Machine-learning estimates, not calculations

Q: What does ML-HSE06 give for substitutional W on the Hf sublattice paired with a Li interstitial in o-HfO2 (Pca21)?
A: The binding energy of the -2 complex is 1.24 eV.

Q: What does ML-estimated HSE06 give for Y occupying one Ga site paired with Sc on the Ga sublattice at nearest-neighbour distance in wurtzite GaN?
A: The pair binding energy for a Fermi level at the conduction band's bottom is 0 eV.

Task: estimate the ML-HSE06 result for In on the Zr sublattice and one Na atom in place of a host Zr atom on neighbouring sites in monoclinic ZrO2.
Answer: binding energy in the neutral charge state 1.4 eV

Task: estimate the ML-estimated HSE06 result for Ge on Si's site next to interstitial Cl in diamond cubic Si (remark: shallow levels aren't counted).
Answer: +1/0 level relative to the VBM 1.07 eV

Task: estimate the surrogate HSE06 result for Ba on Ga's site next to Se on O's site in β-Ga2O3 (remark: shallow levels aren't counted).
Answer: transition level above valence band (+1/-1) 2.12 eV

Task: estimate the ML-estimated HSE06 result for C at an interstitial site and Hf substituting for Ge on neighbouring sites in diamond-cubic Ge.
Answer: reaction energy gain for Hf_Ge(0) + C_i(+1) → Hf_Ge–C_i(+1) 0.66 eV

Q: What does ML-predicted HSE06 give for a nearest-neighbor pair of Y substituting for Si and substitutional Hf on the Si sublattice in beta-Si3N4 (remark: shallow levels aren't counted)?
A: The -1/-2 ionization level above the VBM is 5.02 eV.

Task: estimate the ML-HSE06 result for the Sr_Si-Zn_Si pair in 3C-SiC (F-43m).
Answer: pair binding energy for a Fermi level at the conduction band's bottom -1.26 eV

Q: What does estimated HSE06 give for Fe atom at an interstitial site in the 0 charge state in HfZrO4 (Pc) (ordered ferroelectric)?
A: The migration barrier is 1.56 eV.

Task: estimate the surrogate HSE06 result for Br at a site normally held by O and an interstitial O atom side by side in α-quartz SiO2 (remark: shallow levels aren't counted).
Answer: transition level above valence band (+2/+1) 0.16 eV

Q: What does ML-HSE06 give for interstitial Na paired with an O interstitial in bixbyite In2O3 (remark: shallow levels aren't counted)?
A: The (+2/+1) level measured from the valence band maximum is 0.55 eV.

Task: estimate the ML-HSE06 result for Si occupying one N site immediately neighbouring a single Mn interstitial in bulk hexagonal BN.
Answer: binding energy in the neutral charge state 3.71 eV

Q: What does surrogate HSE06 give for interstitial Co diffusion in Al2O3 (C2/m) (θ-phase, charge +3)?
A: The hopping barrier for long-range diffusion is 1.3 eV.